{"formula": "PbS", "sg": "Fm3̄m", "case": "F interstitial", "xc": "an ML model of the study of a defect (r²SCAN+rVV10, against HSE06's band edges)", "remark": "further charges may be stable", "mid-gap defect formation energy in the most favourable chemical-potential limit [eV]": 0.76}
{"formula": "ordered CuGaSe₀.₅S₁.₅", "sg": "C2", "case": "vanadium substitutional on Ga, in the growth that favours it most", "xc": "ML-r²SCAN with HSE06 band edges", "remark": "further charges may be stable", "formation energy for E_F in the middle of the band gap [eV]": 0.68}
{"formula": "Rb5HfCu2F13", "sg": "Pnma", "case": "Cu on Rb's site, in the growth that favours it most", "xc": "ML-r²SCAN with HSE06 band edges", "remark": "further charges may be stable", "formation energy for E_F in the middle of the band gap [eV]": 1.04}
{"formula": "Mg2ZnO3", "sg": "P-3m1", "case": "interstitial Zn, in the growth that favours it most", "xc": "ML-r²SCAN with HSE06 band edges", "remark": "further charges may be stable", "formation energy for E_F in the middle of the band gap [eV]": 4.08}
{"formula": "Sc6WO12", "sg": "R-3", "case": "Mg on Sc's site, in the growth that favours it most", "xc": "ML-r²SCAN with HSE06 band edges", "remark": "further charges may be stable", "formation energy for E_F in the middle of the band gap [eV]": 0.39}
{"formula": "RbCuTe3", "sg": "P21/c", "case": "O on Te's site, in the growth that favours it most", "xc": "ML-r²SCAN with HSE06 band edges", "remark": "further charges may be stable", "formation energy for E_F in the middle of the band gap [eV]": 1.37}
{"formula": "MgSe", "sg": "Fm3̄m", "case": "As substitutional on Se", "xc": "an ML model of the study of a defect (r²SCAN, against HSE06's band edges)", "remark": "further charges may be stable", "mid-gap defect formation energy in the most favourable chemical-potential limit [eV]": 0.77}
{"formula": "SrMgPCl", "sg": "P4/nmm", "case": "vacant Mg site, in the growth that favours it most", "xc": "ML-r²SCAN with HSE06 band edges", "remark": "further charges may be stable", "formation energy for E_F in the middle of the band gap [eV]": 1.85}
{"formula": "Ca₃WO₆", "sg": "R3̄", "case": "La substitutional on Ca, in the growth that favours it most", "xc": "ML-r²SCAN with HSE06 band edges", "remark": "further charges may be stable", "formation energy for E_F in the middle of the band gap [eV]": -0.87}
{"formula": "ordered Ba₀.₂₅Ca₀.₇₅SnS₃", "sg": "P2₁", "case": "La substitutional on Ca, in the growth that favours it most", "xc": "ML-r²SCAN with HSE06 band edges", "remark": "further charges may be stable", "formation energy for E_F in the middle of the band gap [eV]": -0.06}
{"formula": "Ag₃AsS₄", "sg": "P4/nmm", "case": "antisite As on the Ag sublattice, in the growth that favours it most", "xc": "ML-r²SCAN with HSE06 band edges", "remark": "further charges may be stable", "formation energy for E_F in the middle of the band gap [eV]": 1.27}
{"formula": "ZnGeP2", "sg": "I-42d", "case": "Tl on Zn's site", "xc": "an ML model of the study of a defect (r²SCAN, against HSE06's band edges)", "remark": "further charges may be stable", "mid-gap defect formation energy in the most favourable chemical-potential limit [eV]": 0.96}
{"formula": "ordered ScAs₀.₇₅P₀.₂₅", "sg": "P4̄3m", "case": "As self-interstitial, in the growth that favours it most", "xc": "ML-r²SCAN+rVV10 with HSE06 band edges", "remark": "further charges may be stable", "formation energy for E_F in the middle of the band gap [eV]": 2.00}
{"formula": "ordered Ba₀.₅Sr₁.₅Ge", "sg": "Pmc2₁", "case": "vacant Ge site, in the growth that favours it most", "xc": "ML-r²SCAN with HSE06 band edges", "remark": "further charges may be stable", "formation energy for E_F in the middle of the band gap [eV]": 0.20}
{"formula": "Ag₂FeCrO₄", "sg": "P3̄m1", "case": "vacant Ag site, in the growth that favours it most", "xc": "ML-r²SCAN with HSE06 band edges", "remark": "further charges may be stable", "formation energy for E_F in the middle of the band gap [eV]": 0.72}
{"formula": "ordered Cd₀.₅Zn₀.₅GeP₂", "sg": "I4̄", "case": "H interstitial", "xc": "an ML model of the study of a defect (r²SCAN, against HSE06's band edges)", "remark": "further charges may be stable", "mid-gap defect formation energy in the most favourable chemical-potential limit [eV]": 1.61}